Re<sub>0.75</sub>Co<sub>0.25</sub> shows an ML-estimated C11 of around 525 GPa.